Surrogate-model predictions

| Crystal | Space group | Case | Method | Remark | Result |
|---|---|---|---|---|---|
| 4H-SiC | - | 1NN complex of the Cr interstitial with one Lu atom in place of a host Si atom | estimated HSE06 | - | fixed-charge binding energy for Lu_Si(-1) + Cr_i(+2) → Lu_Si–Cr_i(+1) 1.74 eV |
| tetragonal SrTiO3 | - | Ge atom occupying a Sr site paired with K in place of one Ti atom | ML-estimated HSE06 | shallow levels aren't counted | transition level for +1/-1 relative to the VBM 1.43 eV |
| Hf0.5Zr0.5O2 in hafnia's polar orthorhombic form, with Hf and Zr in alternate (001) planes | - | C-on-Zr substitution immediately neighbouring Na on the Hf sublattice | surrogate HSE06 | - | binding energy for all-neutral constituents 1.75 eV |
| zinc-blende GaSb | F-43m | one Ga atom in place of a host Sb atom paired with the In_Ga substitutional defect at nearest-neighbour distance | ML-estimated HSE06 | - | Fermi-level-dependent binding energy at the valence band's top 0.35 eV |
| zinc-blende AlAs | F-43m | Fe_Al substitution next to Ta in place of one Al atom | ML-estimated HSE06 | - | binding energy (positive if they attract) (Fe_Al(0) + Ta_Al(+1) → Fe_Al–Ta_Al(+1)) 0.7 eV |
| wurtzite AlN | - | Ba replacing an Al atom next to a Mn_i interstitial | estimated HSE06 | shallow levels aren't counted | position of the +1/0 level above the VBM 2.76 eV |
| zinc-blende ZnSe | - | nearest-neighbour configuration of the Li-on-Zn substitution and substitutional Ag on the Zn site | surrogate HSE06 | - | binding energy of the pair in charge state -2 -0.34 eV |
| wurtzite GaN | - | first-neighbour pair formed by a single Nb atom replacing Ga and the Y-on-Ga substitution | ML-predicted HSE06 | shallow levels aren't counted | ε(+2/+1) − E_V 2.1 eV |
| rutile GeO2 | - | Mn interstitial carrying total charge +1 | surrogate HSE06 | - | migration barrier 0.53 eV |
| zinc-blende GaP | - | Br on P's site next to In on Ga's site | ML-estimated HSE06 | - | defect-pair binding energy for Br_P(0) + In_Ga(0) → Br_P–In_Ga(0) 0.28 eV |
| C | Fd-3m | substitutional Mo on the C sublattice diffusing with a C vacancy in charge state -1, diamond-cubic | surrogate HSE06 | - | migration energy 8.58 eV |
| tetragonal ZrO2 | - | W on interstitial sites [+4] | estimated HSE06 | - | energy barrier for diffusion (excluding formation) 2.47 eV |
| o-HfO2 | Pca21 | first-neighbour pair formed by one W atom in place of a host Hf atom and the O vacancy | surrogate HSE06 | shallow levels aren't counted | position of the -2/-3 level above the VBM 5.03 eV |
| diamond cubic Si | Fd-3m | nearest-neighbor pair of a Mg_Si substitution and a Ge_Si substitution | surrogate HSE06 | - | association energy for Ge_Si(0) + Mg_Si(0) → Ge_Si–Mg_Si(0) 0.31 eV |
| rhombohedral LaAlO3 | R-3c | Ga_La-Nb_Al pair | surrogate HSE06 | shallow levels aren't counted | 0/-1 thermodynamic level below the CBM 0.94 eV |
| Al2O3 | - | -4 state of substitutional Sr on the Al sublattice diffusing with a Al vacancy, corundum | estimated r2SCAN | - | hopping barrier for long-range diffusion 2.85 eV |
| wurtzite ZnO | - | F_O-Ni_i complex | ML-estimated HSE06 | - | association energy for F_O(+1) + Ni_i(+2) → F_O–Ni_i(+3) -1.21 eV |
| YF3 | Pnma | As atom at an interstitial site, q = +3, orthorhombic | ML-r2SCAN | - | migration barrier 1.72 eV |
| beta-Ga2O3 | C2/m | nickel atom occupying a gallium site paired with titanium replacing a gallium atom | estimated HSE06 | shallow levels aren't counted | transition level above valence band (0/-1) 3.97 eV |
| bixbyite Sc2O3 | - | Fe_Sc substitutional defect with an interstitial F atom as its nearest neighbour | ML-estimated HSE06 | shallow levels aren't counted | location of ε(-2/-3) above the valence band edge 5.63 eV |
| hexagonal La2O3 | - | Fe in place of one La atom next to a Co atom at an interstitial site | ML-predicted HSE06 | shallow levels aren't counted | 0/-1 ionization level above the VBM 4.09 eV |
| rhombohedral YOF | - | diffusing W interstitials [+3] | surrogate HSE06 | - | activation energy for migration 1.8 eV |
| bixbyite In2O3 | - | Si atom occupying an In site next to a Mn_i interstitial | ML-HSE06 | shallow levels aren't counted | (+2/+1) level measured from the valence band maximum 2.42 eV |
| zinc-blende CdTe | - | cobalt atom at an interstitial site beside a chlorine interstitial | ML-estimated HSE06 | - | neutral complex dissociation energy 1.56 eV |
| α-quartz SiO2 | - | Sb substituting for Si and As substituting for Si side by side | estimated HSE06 | - | binding energy (positive if they attract) (As_Si(+1) + Sb_Si(+1) → As_Si–Sb_Si(+2)) -0.92 eV |
| TaC | Fm-3m | Cd_Ta–V_Ta complex, rock-salt | ML-predicted r2SCAN | - | long-range migration barrier 4.51 eV |
| HfSiO4 | I41/amd | Cd substituting for Hf paired with N in place of one O atom | estimated HSE06 | - | binding energy (positive if they attract) (between neutral defects) 2.78 eV |
| GaAs | F-43m | W interstitial carrying total charge +3, zinc-blende | estimated HSE06 | - | migration energy 1.68 eV |
| germanium | - | Mg_Ge-Zn_Ge complex | estimated HSE06 | shallow levels aren't counted | position of the -1/-2 level above the VBM 0.15 eV |
| zinc-blende InP | - | C_P-F_i complex | ML-HSE06 | - | pair binding energy (C_P(-1) + F_i(+1) → C_P–F_i(0)) 1.06 eV |
| MgO | - | As in interstitial configuration [+1], rock-salt | ML-estimated HSE06 | - | kinetic barrier to long-range diffusion 1.17 eV |
| crystalline InGaZnO4, with Ga and Zn ordered in rows | - | one N atom in place of a host O atom as a nearest neighbour of substitutional Zn on the Ga site | ML-HSE06 | - | defect-pair binding energy for N_O(0) + Zn_Ga(-1) → N_O–Zn_Ga(-1) -0.02 eV |